Estimates, from a fitted model

Columns: ML-estimated C44 [GPa]; ML-estimated melting temperature [K]; ML-estimated polycrystalline shear modulus [GPa]; ML-estimated heat of formation [eV/atom]; ML-estimated volume per atom [Å³]
Sc-V compound ScV, 38.8 1642 34.1 0.00 18.8
Ba-Tb-Zn-Pb compound Ba6TbZnPb10, 18.8 1149 17.7 -0.63 35
Ti-Cr compound Ti0.05Cr0.95, 103 1933 113 0.07 12.2
Fe2.925Ca0.081Mg0.069Al1.9Si2.25Ti0.75O12, 85 1614 85 -2.76 9.9
Ag-Au compound Ag0.99Au0.01, 47.3 1219 30.4 0.00 17.1
HoZr5, 33.9 1775 35.8 -0.06 24
NaPt, 35.5 1216 35.9 -0.26 18.1
Pt(TeO4)2, 99 1256 74 -0.92 12.0
yttrium tin oxide (Y0.1Sn0.9O1.909), 86 2042 91 -2.15 12.0
cubic zinc iron sulfide (ZnFe2S4) [Fd-3m, No. 227], 40.6 1308 32.7 -0.69 17.8
europium titanium niobium oxide (EuTi0.91Nb0.09O3), 105 2112 96 -3.44 12.1
cubic As3Ni [Im-3, No. 204], 48.2 1011 54 -0.20 17.6
Cu-Pd compound Cu0.74Pd1.26, 84 1458 48.0 -0.09 13.7
Cs3Bi1.52Sb0.48Br9, 8.1 961 7.2 -1.34 38
EuSCl0.5F0.5, 27.1 1438 30.5 -2.71 20
Sb0.4As1.6, 34.5 840 27.8 -0.03 23